Estimates, from a fitted model

Columns: ML-estimated electronic dielectric constant; ML-estimated highest optical phonon frequency [cm^-1]; ML-estimated thermal conductivity [W/(m K)]; ML-estimated hardness [GPa]; ML-estimated band gap [eV]
ordered Rb0.6Li0.4Br, 2.55, 210, 0.8, 0.19, 6.68
NiAgP3F12, 2.03, 910, 1.1, 2.5, 4.09
triclinic K2Cu3Mn5O14 (#2), 5.0, 720, 3.8, 7.1, 1.28
Co3PbBr10, 4.30, 260, 0.71, 1.0, 2.68
Cs3NdW3O12, 3.49, 970, 0.9, 4.0, 3.90
ZrPCl, 7.2, 370, 5.3, 3.8, 1.40
Al2FeS4, 5.9, 510, 2.8, 3.8, 1.93
K4CoAlO5, 2.92, 750, 1.6, 3.8, 1.93